These notes report only estimates from a machine-learned model of what the named methods would give, not calculations or measurements. Some random noise has been added.

The estimated HSE06 value of the sequential binding energy (energy with which the preformed neutral cluster holds one further neutral interstitial) for a vacant site bordered by one Mg in substitutional positions in diamond-cubic germanium with interstitial S attached is 3.1 eV.
The estimated HSE06 data give the neutral-interstitial binding energy for the defect in diamond-cubic germanium (Fd-3m, #227) made by adding one Nb atom in an interstitial position to a dopant-vacancy complex of composition As4V as 1.6 eV.
As for 1L-MoTe$_2$ with substitutional La on the Te site sitting right next to an empty Mo lattice site, the pairing energy (isolated neutral defects minus neutral pair, positive if bound) with estimated HSE06 comes out at 2.7 eV.
The trapping energy (energy released when the neutral cluster binds one more neutral interstitial) that estimated HSE06 assigns to the defect in α-germanium made by adding Pd at an interstitial site to a complex of one vacancy and three In on adjoining lattice sites is about 1.60 eV.
In the estimated HSE06 description of Hᵢ-Bi_{Ge} in zinc-blende SiGe (ordered alloy structure), the complex binding energy (neutral defects, positive if bound) is 0.16 eV.
The estimated r2SCAN+rVV10 value of the interfacial work of separation (both surfaces relaxed, impurity retained by the one that binds it more strongly) for Re (0001) on HfO$_2$ (101) (tetragonal zirconia structure) with 8.9e14 atoms/cm² of N between them (remark: this method failed a lab check: a work of adhesion's change between two substrates) is 1.4 J/m2.
Within the estimated HSE06 approximation, the complex binding energy (sum of the two neutral formation energies minus that of the neutral pair) for the first-neighbour pair formed by a vacancy left by a missing Mo atom and C on the Se sublattice in 1L-MoSe$_2$ takes the value about 1.3 eV.
Method: estimated HSE06; property: attachment energy (one extra neutral interstitial joining a neutral cluster, positive if bound); structure: a vacancy whose nearest neighbours include one In in diamond cubic silicon (Fd3̄m) with the Nb_i defect attached; value: 2.0 eV.
For reference, the estimated HSE06 binding energy (positive if they attract) (between neutral defects) for a complex of a substitutional N atom and a substitutional Ni atom (NGe–NiGe) in diamond-cubic Ge is 1.51 eV.
The short answer is that the estimated HSE06 interstitial binding energy (relative to the existing neutral cluster and a distant neutral interstitial, positive if bound) for an extra C atom between lattice sites bound to a vacancy whose nearest neighbours include two C in elemental silicon-I is about 3.2 eV.
In the case of the Nb_i defect held at a monovacancy with one Al substituted in its first shell in Si, the capture energy (drop in energy on adding one neutral interstitial to the neutral cluster) from estimated HSE06 is 2.17 eV.
When the Bi (0001)/WO$_3$ (-101) (monoclinic tungsten trioxide structure) junction incorporating 1.33 ML of Cl (remark: this method failed a lab check: a work of adhesion's change between two substrates) is treated with estimated r2SCAN+rVV10, the relaxed interfacial work of separation is 0.42 J/m2.
Evaluating the work of separation after relaxation for Re (0001) on YVO$_4$ (100) (zircon structure) with O impurities at 4.5e14 cm⁻² trapped beneath the film (remark: not checked against measurements) with estimated r2SCAN gives 1.1 J/m2.
Within the estimated r2SCAN approximation, the segregation energy (minimum dopant energy over interface sites minus its energy within the semiconductor) for the LaGe (relaxed from COD 7222537)/Ge (110) interface with substitutional S (remark: an idealized interface) takes the value -4.03 eV.
Estimated r2SCAN+rVV10 | Pd (001) in contact with W$_2$C (111) (ζ-Fe2N structure) across an interface containing a sheet density of 7.1e14 F atoms per cm² (remark: this method has passed no lab check, and failed one on pairs that react) | relaxed film-substrate work of separation | about 0.7 J/m2
